# Neural-network predictions for possibly hypothetical materials

ML-r2SCAN run on Co1 Ir2 Nb1 (Cmcm) finished: longitudinal sound speed = 5.4 km/s
ML-r2SCAN with HSE06 band edges run on Ca2 P2 S6 (P21/c), arsenic at the sulfur position (AsS), Δμ at the growth limit of lowest defect ΔHf (remark: further charges may be stable) finished: formation energy with Fermi level at valence band top (charge 0) = 1.6 eV
ML-r2SCAN run on Ag3 Co6 Ni1 Rh2 Sn6 (I4mm) finished: states at Fermi level = 0.40 per eV per atom
ML-r2SCAN run on F1 O3 Ta1 Zn1 (P-1), at T = 300 K finished: tunnelling percent of conductivity = 14
ML-r2SCAN+SOC run on K1 O6 Ta1 W1 (Ima2) finished: valence spin splitting coefficient α = 0.068 eV Å
ML-r2SCAN run on Al3 Pt1 Sr2 V1 Zn3 (P1) finished: resistivity times mean free path along best axis = 24 ×10⁻¹⁶ Ω m²
ML-r2SCAN run on Ag3 Ga1 Pt2 (Imm2) finished: cohesive energy = 4.0 eV/atom
ML-r2SCAN run on As2 Ba2 Cd3 O4 Te1 (C2/m) finished: highest polar longitudinal frequency = 581 cm-1
ML-r2SCAN run on VMn2 (P63/mmc) finished: transverse sound speed = 3.7 km/s
ML-r2SCAN run on Ag1 Mg4 Pd5 (P-3m1) finished: sunlight absorbed by an opaque piece = 28 %
ML-r2SCAN run on Eu1 Ga2 Rh2 (I4/mmm) finished: daylight through a 10 nm film = 27 %
ML-r2SCAN run on Ge1 Ru1 Sn2 Sr1 (P63/mmc) finished: interband ε2 (1 eV) = 19